Machine-learning estimates, not calculations

Calculations on P6̄m2 WC(112̄0) on top of C2/m Pt₃Si(101̄) with estimated r2SCAN+rVV10 yield a work of interfacial separation of 3.8 J/m2. With estimated r2SCAN+rVV10, we obtain for the Sn(100)–ilmenite-structured ZnTiO₃(101̄4) interface (remark: this method failed a lab check: a work of adhesion's change between two substrates) a work of separation (WoS) of 0.5 J/m2. With estimated r2SCAN+rVV10, we obtain for Pnma ZrGe(010) on top of P6₃/mmc Ru(101̄0) a work of interfacial separation of 4.1 J/m2. Calculations on Fm-3m Cu(100) on I4/mmm Bi2O2Te(112) with estimated r2SCAN+rVV10 (remark: this method failed a lab check: work of separation) yield a work of interfacial separation of 1.3 J/m2. With estimated r2SCAN+rVV10, we obtain for P-6m2 NbN(10-10) on Cmcm YGe3(001) a work of interfacial separation of 1.5 J/m2. With estimated r2SCAN+rVV10, we obtain for the Y(0001)–Ti-terminated 312 MAX-structured Ti₃SiC₂(0001) interface (remark: this method has passed no lab check, and failed one on pairs that react) a work of separation (WoS) of 3 J/m2. With estimated r2SCAN+rVV10, we obtain for P6₃/mmc Zr(101̄0) on top of Fm3̄m InTe(100) a work of interfacial separation of 2.4 J/m2. With estimated r2SCAN+rVV10, we obtain for Fm3̄m Rh(110) on top of F4̄3m CuBr(110) (remark: this method failed a lab check: work of separation) a work of interfacial separation of 1.9 J/m2. With estimated r2SCAN+rVV10, we obtain for Pna2₁ MgGeN₂(100) on top of Pmc2₁ ScAlN₂(110) [wurtzite (10-10)] a work of interfacial separation of 3.9 J/m2. With estimated r2SCAN+rVV10, we obtain for P2/c ZnWO₄(110) on top of R3̄m YOF(0001) a work of interfacial separation of 0.6 J/m2. With estimated r2SCAN+rVV10, we obtain for P4₂/mnm TiO₂(110) on top of P3m1 CuScS₂(112̄0) a work of interfacial separation of 1.2 J/m2. Calculations on P6/mmm TaB₂(101̄2) on top of P6₃/mmc Ti₃SiC₂(101̄2) with estimated r2SCAN+rVV10 yield a work of interfacial separation of 4.3 J/m2. With estimated r2SCAN+rVV10, we obtain for R3̄m NaInS₂(101̄4) on top of P4̄m2 InGaP₂(001) [zincblende (100)] a work of interfacial separation of 0.8 J/m2. With estimated r2SCAN+rVV10, we obtain for Pm3̄m Pd₃Sn(111) on top of Fm3̄m Co(111) a work of interfacial separation of 3.2 J/m2. Calculations on Fm3̄m TaC(100) on top of Pm3̄m SmRh(110) with estimated r2SCAN+rVV10 yield a work of interfacial separation of 2.6 J/m2. Calculations on C2/m Sr₂Ru₃O₁₀(101̄) on top of P2₁/m ZrSe₃(001) with estimated r2SCAN+rVV10 (remark: this method failed a lab check: work of separation) yield a work of interfacial separation of 0.4 J/m2.